compound	space group	case	method	formation energy [eV]
UTaC2	R-3m	neutral C-site vacancy, C-rich growth conditions	ML-r²SCAN	1.91
Mg2Al12Ga9Pd	R-3m	neutral Mg-site vacancy, Mg-rich growth conditions	ML-r²SCAN	0.37
LaScTe	P4/nmm	neutral Te-site vacancy, Te-rich growth conditions	ML-r2SCAN+rVV10	4.61
Cd2IrNbO6	I4/m	neutral O-site vacancy, O-rich growth conditions	ML-r²SCAN	3.83
Ca2AlTeN6	P2_1/c	neutral N-site vacancy, N-rich growth conditions	ML-r²SCAN	-0.67
Pt5InAs	P4/mmm	neutral Pt-site vacancy, Pt-rich growth conditions	ML-r²SCAN	0.64
Sr2Pa2PbS2O13	P2_1/c	neutral S-site vacancy, S-rich growth conditions	ML-r²SCAN	6.25
FePO4	Cmcm	neutral Fe vacancy, Fe-rich	ML-r2SCAN+U	8.52
Mg4Mn16ZnBi3S8O24	F-43m	neutral S-site vacancy, S-rich growth conditions	ML-r²SCAN	1.60
SbO(PO4)	P21/c	neutral O vacancy, O-rich	ML-r²SCAN	3.11
Ca4GeO6	R-3c	neutral Ge-site vacancy, Ge-rich growth conditions	ML-r²SCAN	9.66
Ta2ZnIn4O7	P-43m	neutral O-site vacancy, O-rich growth conditions	ML-r²SCAN	4.69